Surrogate-model predictions

crystal; space group; system; functional; remark; result
θ-Al2O3; C2/m; interstitial F next to interstitial Li; estimated hybrid DFT (HSE06); -; binding energy (positive if they attract) (Fermi level at the valence band's top) -0.26 eV
cubic Y2O3; Ia-3; Ca on Y's site next to Sc on Y's site; surrogate hybrid DFT (HSE06); shallow levels aren't counted; transition level above valence band (0/-1) 0.86 eV
BeO; P63mc; Sb migration by the interstitial mechanism, wurtzite, charge +3; estimated hybrid DFT (HSE06); -; migration barrier 2.63 eV
rutile SnO2; P42/mnm; Ca on Sn's site next to F on O's site; ML-predicted hybrid DFT (HSE06); -; binding energy (positive if they attract) (Ca_Sn(-2) + F_O(+1) → Ca_Sn–F_O(-1)) 1.49 eV
ferroelectric orthorhombic hafnium(IV) oxide; -; nearest-neighbor Ta_Hf–Mo_Hf pair; estimated hybrid DFT (HSE06); shallow levels aren't counted; transition level above valence band (+2/+1) 3.05 eV
zinc-blende AlAs; F-43m; Li on Al's site next to interstitial H; ML-predicted hybrid DFT (HSE06); shallow levels aren't counted; transition level below conduction band (0/-1) 1.73 eV
sphalerite (zinc monosulfide); -; nearest-neighbor F_i–P_S pair; ML-estimated hybrid DFT (HSE06); shallow levels aren't counted; transition level above valence band (+1/0) 0.36 eV
BN; F-43m; Ti on B's site next to a vacancy of N; surrogate hybrid DFT (HSE06); -; binding energy (positive if they attract) (Ti_B(0) + v_N(0) → Ti_B–v_N(0)) 4.66 eV